Learned estimates of DFT results for possibly hypothetical materials (not first-principles results):

Task: estimate the ML-hybrid DFT (HSE06) result for LiTlO (space group P63mc).
Answer: estimated VBM–CBM gap 2.03 eV

Task: estimate the ML-hybrid DFT (HSE06) result for melt-quenched amorphous Al29.9Si6.1Ti2.3O61.7 (remark: a learned potential made the glass).
Answer: estimated E_gap (incl. tail states) 4.58 eV

Task: estimate the ML-r2SCAN+U and HSE06 result for nickelaustinite (CaNi(AsO4)(OH)).
Answer: optical dielectric constant 3.24

Task: estimate the ML-DFT (r2SCAN) result for a (2 1 0)-oriented surface of LiFeNb2 (space group Fm-3m).
Answer: surface energy per unit area 1.84 J m⁻²

Task: estimate the ML-r2SCAN+rVV10 with HSE06 band edges result for the HfB12(100) (Fm-3m)/Ba3SiO5(112) (I4/mcm) interface (remark: this method failed a lab check).
Answer: Ec − EF at the interface 2.70 eV

Q: What does ML-DFT (r2SCAN) give for WRh3Ga2 (space group P4/mmm)?
A: The bulk modulus B0 is 244 GPa.

Q: What does ML-DFT (r2SCAN) give for melt-quenched amorphous Zn25.4P9.3Sn5.6O59.8 (remark: a learned potential made the glass)?
A: The static dielectric constant is 10.9.

Q: What does ML-RPBE give for a (2 1 0)-oriented surface of FeNiP (space group Pnma)?
A: The adsorption energy of atomic nitrogen at the GGA-RPBE level is 0.23 eV.

Task: estimate the ML-r2SCAN+U and HSE06 result for Pb3Fe2(TeO3)6 (space group R-3c).
Answer: optical dielectric constant 4.60

Task: estimate the ML-r2SCAN+rVV10 result for amorphous Ga35In35W30 oxide (remark: a learned potential made the glass).
Answer: formation energy per atom (E_form) -2.02 eV per atom

Q: What does ML-DFT (r2SCAN) give for an amorphous SiO2–HfO2 dielectric stack incorporating a layer of Ag–La–O with cation fractions of 50% Ag and 50% La (remark: a learned potential made the glass; this method failed a lab check; the HfO2 is largely crystalline)?
A: The ΔVth is -0.872 V.

Q: What does ML-DFT (r2SCAN) give for NiAs2 on diamond(111)?
A: The interfacial energy is 3.55 J m⁻².

Q: What does ML-DFT (r2SCAN) give for Ce6UO15 (space group P3m1)?
A: The estimated VBM–CBM gap is 1.77 eV.

Q: What does ML-r2SCAN+U give for Zn6In2O9 (space group I-4m2)?
A: The modulus of rigidity (G) is 43.9 GPa.

Q: What does ML-r2SCAN+U+rVV10 give for CsMn2InCl6 (space group C2/c)?
A: The effective mass of electrons is 2.8 m_0.

Q: What does an ML model of the study of a defect (r2SCAN, against HSE06's band edges) give for the Al interstitial in Ag2BeSiS4 (space group I-4) (remark: further charges may be stable)?
A: The defect formation energy at mid-gap under the most favorable growth conditions is 4.61 eV.

Task: estimate the ML-r2SCAN with HSE06's shift result for amorphous Ge50As18Te32 (remark: a learned potential made the glass; this method failed a lab check).
Answer: estimated Tauc gap 0.36 eV

Task: estimate the ML-r2SCAN with HSE06's shift result for melt-quenched amorphous Al20.9Si17.8O50.3N11 (remark: a learned potential made the glass; this method failed a lab check).
Answer: estimated Tauc gap 5.63 eV

Task: estimate the ML-r2SCAN+U and HSE06 result for MgFeF4 (space group Cmmm).
Answer: static relative permittivity 5.96

Q: What does an ML model of the study of adsorption in HSE06+D4 (starting from r2SCAN+rVV10's structures) give for a (3 3 1)-oriented surface of ScRhPd6 (space group Fm-3m)?
A: The CO adsorption energy (HSE06+D4) is -2.42 eV.

Q: What does ML-DD-RSH-CAM give for C at the P position in CaIn2P2 (space group P63/mmc) (remark: further charges may be stable)?
A: The ε(1-/0) − Ev is 0.00 eV.

Task: estimate the ML-DFT (r2SCAN) result for BaYGe2 (space group P6/mmm).
Answer: heat of formation -0.76 eV per atom

Q: What does ML-HSE06 + SOC give for a ZnxCd1−xS (x = 0.5625)/Ge heterostructure, (001) orientation, at the in-plane lattice constant of GaAs (remark: this method failed a lab check)?
A: The valence band lineup (Zn0.5625Cd0.4375S measured from Ge) is -1.99 eV.

Task: estimate the ML-DFT (r2SCAN) result for the AlSb(110)/PdPb2 interface.
Answer: interfacial energy 0.45 J m⁻²